| formula | space group | functional | result |
|---|---|---|---|
| tetragonal CrPt6Au | P4/mmm | ML-r2SCAN meta-GGA | longitudinal sound speed 4.12 km/s |
| tetragonal Mg2Ni2Sn2As3P | P-4m2 | ML-r2SCAN meta-GGA | elastic constant (C66) 27.5 GPa |